Surrogate-model predictions

Compound, Method, Remark, Separation work [J/m²]
AuSn4(010) [Ccce] deposited on Na3OCl(100) [Pm-3m], estimated r²SCAN+rVV10, this method failed a lab check: work of separation, 1.01
NiSb(10-11) [P63/mmc] deposited on LiF(100) [Fm-3m], estimated r²SCAN+rVV10, this method failed a lab check: work of separation, 0.59